* S1 Se1 Sn1 Tl2 (P2_1/m): ML-r2SCAN+rVV10 shear modulus 10 GPa
* Ca4ZnSi2P6 (Fddd), Nb on Ca's site, in the growth that favours it most: ML-r2SCAN with HSE06 band edges (remark: further charges may be stable) defect formation enthalpy with the Fermi energy at midgap 1.9 eV
* ZnV2O6 (C2/m), Zn migration by the vacancy mechanism, charge: 2, path: the easiest: ML-HSE06 on a learned potential's paths activation energy for migration 0.7 eV
* SrTiSnTe5 (P21/c): ML-r2SCAN meta-GGA mh* 0.7 m0
* Co2 Ga1 N1 Ru1 (P4/mmm): ML-HSE06 hybrid DFT predicted Eg 0.0 eV
* Cd4 O13 Sb6 (Amm2): ML-r2SCAN meta-GGA electron effective mass m* 1.0 m0
* Ca16 O15 S1 (Im-3m): ML-DFT (PBEsol) shear modulus 75 GPa
* BN (F-43m), Zn on B's site: an ML model of the study of a defect (r2SCAN, against HSE06's band edges) (remark: further charges may be stable) defect formation energy at mid-gap under the most favorable growth conditions 4.9 eV
* CrBr3 (0001)/MoSe2 (0001): ML-r2SCAN+rVV10 with HSE06 band edges valence-band edge of CrBr3 above that of MoSe2 -2.0 eV
* AgInTeS (Cc), Sr on Ag's site: ML-r2SCAN+rVV10 with HSE06 band edges (remark: further charges may be stable) E(+1/0) - E_VBM 1.1 eV
* Be5 Pd1 Te6 (P4_2/mmc): ML-r2SCAN meta-GGA electron effective mass m* 0.5 m0
* Al7 O12 Rh1 (P-1), (1-11) facet: ML-RPBE H adsorption energy (RPBE) -0.7 eV
* Pb2OClF (010)/CuGaSe2 (110): ML-r2SCAN+rVV10 with HSE06 band edges valence-band edge of Pb2OClF above that of CuGaSe2 -2.0 eV
* Ba8Sb3As3 (R3m): ML-r2SCAN+rVV10 formation energy per atom -1.3 eV atom⁻¹
* Li3 O4 V1 (I-43m), lithium self-interstitial (Li_i): ML-HSE06 hybrid DFT (remark: further charges may be stable) E(+1/0) - E_VBM 3.6 eV
* S1 Y2 (P4/nmm): ML-HSE06 hybrid DFT predicted Eg 0.0 eV
* Rb2ReHF7 (P21/m): ML-r2SCAN meta-GGA predicted Eg 1.9 eV
* B1 Br1 Ca2 N2 (C2/c): ML-r2SCAN meta-GGA static εr 9
* a-SiO2 covered by Lu3Ga: ML-r2SCAN meta-GGA (remark: a learned potential made the glass; this method failed a lab check) effective work function of the metal on the dielectric 3.4 eV
* MgS (P63mc), (21-30) surface, from the bulk band edges: ML-HSE06 hybrid DFT ionization potential 7.2 eV
* Co2 Ge1 O16 Os3 Sb3 (Cmmm): ML-r2SCAN+U and HSE06 static εr 23
* As1 Ir1 O4 (P2_1/c), (010) facet: ML-r2SCAN meta-GGA ionization potential 6.1 eV
* amorphous Ge36Se58Te6: ML-r2SCAN with HSE06's shift (remark: a learned potential made the glass; this method failed a lab check) predicted Tauc gap energy ET 1.3 eV
* a-SiO2/a-HfO2 heterostructure with a ternary oxide interlayer of 75 cation% Sc and 25 cation% Bi: ML-r2SCAN meta-GGA (remark: a learned potential made the glass; this method failed a lab check; the HfO2 is largely crystalline) gate threshold voltage shift -0.31 V
* CsCdF2Cl (P4/mmm), (211) surface: ML-r2SCAN meta-GGA ionization potential 7.1 eV
* CuZn(110) on WB(110) (α-MoB structure): ML-r2SCAN+rVV10 (remark: this method failed a lab check) work of separation W_sep 3.0 J/m²
* Ho6 S2 Se3 Si1 (C2/m): ML-r2SCAN+rVV10 formation energy per atom -2.0 eV atom⁻¹
* film of Pd (111) on AlN (10−10): ML-r2SCAN+rVV10 with HSE06 band edges electron Schottky barrier 3.6 eV
* N4 Ta2 Zn1 (I-42d), temperature: 300: ML-r2SCAN meta-GGA average lattice thermal conductivity κL at room temperature without isotope scattering (Boltzmann transport equation, r2SCAN) 12 W/m-K
* Ge1 O48 W12 Y11 (P1): ML-HSE06 hybrid DFT predicted Eg 1.5 eV
* film of K (110) on brookite-type TiO2 (110): ML-r2SCAN+rVV10 (remark: this method failed a lab check) work of separation W_sep 1.2 J/m²
* lanthanum hafnium aluminum oxide glass (La0.55Hf0.38Al0.07O1.69): ML-r2SCAN meta-GGA (remark: a learned potential made the glass) static relative permittivity 22